Estimates, from a fitted model

# ML-estimated specific resistance [μΩ cm]; ML-estimated Debye temperature [kelvin]; ML-estimated thermal conductivity [W/(m K)]
Eu2Mg2.82Li0.18Cu9As7: 134 251 5.1
Hf2Co: 81 210 9.0
Sr3Co4Sn13: 83 243 6.5
TiTaRuC: 46.8 440 23.1
K0.97Tl0.03Fe2As2: 327 227 2.80
Ba(CuSn)2: 25.9 240 30.3
Ta3Al7: 44.8 464 21.7
SrPd3: 16.6 248 45.8
Mg3Zr5: 64 310 14.9
Y3Bi: 158 219 3.05
CeZn0.38In3.62Pt: 41.3 208 19.1
LuGaPt (space group #216): 46.2 208 18.3
La6ScSn6: 148 223 1.12
Ba2Sn3Cu9As7: 61 245 12.8
V3O: 80 519 12.3
Gd2FeCu8Ag2: 33.2 266 23.4
Sc3Ge: 151 376 4.10
YFe2.97Pd0.03: 112 349 8.6
EuSc2 (space group #194): 123 214 5.5
Zr0.85Ti0.15C0.994: 44.7 722 29.1
La0.5Dy0.5: 78 154 10.9
Ti2BS: 45.9 651 31.1
La5MnPb3: 289 161 0.97
LaNiGe3: 33.5 305 24.3
Cr1.62Ca0.38As: 215 336 4.04
YScGe (space group #139): 116 358 6.1
Ti0.96Al0.04: 69 411 15.7
NdNiAu: 56 196 14.6
Pt0.25Pd0.75: 11.5 268 66
Tb3Ru3Al2Si: 97 287 9.9
LaSiPd3: 64 242 13.1